{"compound": "Ta5Ga2N3", "space_group": "R-3m", "method": "ML-r2SCAN", "shear modulus G [GPa]": 126}
{"compound": "amorphous Hf92Si8 oxynitride with 54% N", "method": "ML-r2SCAN+rVV10", "remark": "a learned potential made the glass", "E [GPa]": 166}
{"compound": "Ca4Sc6In3Pd3", "space_group": "R3", "method": "ML-r2SCAN", "incompressibility [GPa]": 55}
{"compound": "IrP3(110)/CuInS2(110) junction", "method": "ML-r2SCAN+rVV10 with HSE06 band edges", "valence band offset ΔE_v (positive if lower in CuInS2) [eV]": 1.30}
{"compound": "NiRh", "space_group": "P4/mmm", "system": "(101) facet", "method": "an ML model of the study of adsorption in HSE06 (starting from r2SCAN's structures)", "HSE06-calculated hydrogen adsorption energy ΔE_H [eV]": -0.65}
{"compound": "SrCaAs2O7", "space_group": "P-1", "method": "ML-r2SCAN", "incompressibility [GPa]": 65}
{"compound": "MgRu2O4", "space_group": "Fd-3m", "method": "ML-PBEsol+U", "electronic part of the relative permittivity (ε_el)": 8.4}
{"compound": "Hf4SeSF6", "space_group": "Fmmm", "method": "ML-r2SCAN", "shear modulus G [GPa]": 40.3}
{"compound": "amorphous Ge78Ta17La5 oxide", "method": "ML-r2SCAN with HSE06's shift", "remark": "a learned potential made the glass; this method failed a lab check", "estimated Tauc-plot optical bandgap [eV]": 4.98}
{"compound": "ZnCdPt2O6", "space_group": "Cmmm", "method": "ML-HSE06", "electronic part of the relative permittivity (ε_el)": 6.30}
{"compound": "Be3Sc on amorphous ZrO2", "method": "ML-r2SCAN", "remark": "a learned potential made the glass; this method failed a lab check", "WF_eff [eV]": 3.64}
{"compound": "K3Y4Te8", "space_group": "R-3m", "system": "(01-15) surface", "method": "ML-r2SCAN+rVV10", "work function Φ [eV]": 4.83}
{"compound": "TiS2(0001)/Sc2Te3(001) junction", "method": "ML-r2SCAN+rVV10 with HSE06 band edges", "valence band offset ΔE_v (positive if lower in Sc2Te3) [eV]": -0.64}
{"compound": "Ra2NiNpO6", "space_group": "P2_1/c", "system": "neutral vacancy on the O sublattice (VO), O-rich limit", "method": "ML-r2SCAN+U", "energy of formation [eV]": 4.08}
{"compound": "aluminum phosphate (AlPO4)", "space_group": "P3_121", "system": "H interstitial (H_i), at the chemical potential limit most favorable to the defect", "method": "ML-r2SCAN with HSE06 band edges", "remark": "further charges may be stable", "formation energy (E_F = E_g/2) [eV]": 1.95}
{"compound": "RbKS", "space_group": "Pnma", "system": "Ba substitutional on Rb (BaRb)", "method": "ML-r2SCAN+rVV10 with HSE06 band edges", "remark": "further charges may be stable", "(0/+) defect level above the top of the valence band [eV]": 3.34}